However they are worded, all statements below give machine-learned estimates of the named method's results, not calculations or measurements. Some random noise has been added.

With the estimated r2SCAN functional, the work of separation after relaxation for a film of Al(111) on CrB-structured TaB(101) with 5.9 atoms of aluminum per square nanometre at the interface (remark: not checked against measurements) works out to 2.13 J m-2.
The estimated HSE06 binding energy (positive if they attract) (between neutral defects) for Mn on Ge's site next to interstitial H in diamond-cubic Ge (Fd-3m) is about 2.6 eV.
With the estimated HSE06 functional, the binding energy E_b (energy cost of separating the pair) for neutral pair from neutral constituents for Hf on Zr's site next to interstitial C in ZrSiO4 (I41/amd) works out to 0.6 eV.
The short answer is that the estimated HSE06 binding energy (positive if they attract) (between neutral defects) for the Cl–Cu complex (Cl_i–Cu_i) in diamond-cubic germanium is 0.5 eV.
Going by estimated HSE06, the pairing energy (positive if bound) for neutral defects for a Re–Nb defect pair (Re_Hf–Nb_i) in o-hafnium oxide (Pca21) should be about 6.5 eV.
System: a complex of a Nb interstitial defect and a B interstitial defect in Si-I; functional: estimated HSE06; pair binding energy (neutral pair from neutral constituents, positive means attraction): about 2.3 eV.
We consider a nearest-neighbor Cu_Si–Sc_Si pair in diamond cubic silicon, for which the estimated HSE06 binding energy (positive if they attract) (between neutral defects) is 1.9 eV.
As for rutile-structured SnO₂(110) coated with Al(111), with carbon at a coverage of 0.58 ML at the boundary (remark: this method failed a lab check: a work of adhesion's change between two substrates), the relaxed work of separation (cost per unit area of detaching the film, with the impurity on the more favourable face) with estimated r2SCAN+rVV10 comes out at about 1.4 J m-2.
Q: What is the estimated HSE06 binding energy (positive if they attract) (between neutral defects) for the S-O pair (S_Ge–O_i) in zinc blende Si0.5Ge0.5 (long-range-ordered alloy)? A: 1.7 eV.
Modelling a defect pair of interstitial Ru and substitutional Sb (Ru_{i}–Sb_{Ge}) in diamond-cubic Ge with estimated HSE06, one finds that the complex binding energy (neutral pair from neutral constituents, positive = bound) is about 0.63 eV.
What does estimated r2SCAN give for the interface segregation energy (referenced to the dopant inside the semiconductor, negative if the best interface site attracts it) of an extra nickel atom between lattice sites at the interface of RhSi (FeSi type) on Si(001) (remark: an idealized interface)? -2.0 eV.
In this work, the pair binding energy (positive means attraction) for neutral defects for the Ti_i–Au_i pair in tetragonal GeO2 at the estimated HSE06 level is about 1.4 eV.
If you need the E<sub>bind</sub> (isolated defects minus complex) for neutral defects for the C–H complex (C<sub>i</sub>–H<sub>As</sub>) in B3 aluminium arsenide, estimated HSE06 gives 3.7 eV.
Here the interface segregation energy (lowest-energy interface site minus semiconductor bulk site) for an extra zirconium atom between lattice sites at the interface of Si(001) with an overlayer of Lu₅Si₃ (remark: an idealized interface) is given by estimated r2SCAN as about -2.0 eV.
When a substitutional bismuth impurity at the oxygen site complexed with the hafnium interstitial (Bi_O–Hf_i) in rutile SnO2 (P4_2/mnm, no. 136) is treated with estimated HSE06, the binding energy (neutral pair from neutral constituents, energy released on pairing) is 0.16 eV.
With the estimated HSE06 functional, the binding energy of the complex (positive means attraction) for neutral pair from neutral constituents for the Mn–W complex (Mn<sub>Al</sub>–W<sub>i</sub>) in corundum (Al<sub>2</sub>O<sub>3</sub>) works out to 4.06 eV.
If estimated HSE06 is used for interstitial H next to interstitial W in ZrSiO4 (I41/amd), the resulting pairing energy (neutral pair from neutral constituents, positive = bound) is 1.0 eV.
The estimated r2SCAN+rVV10 number for the relaxed interfacial work of separation of a film of In(101) on MoSi-ended A15-structured Mo₃Si(001) with 1.2e15 atoms/cm² of carbon at the interface (remark: this method has passed no lab check, and failed one on pairs that react) is about 1.0 J m-2.
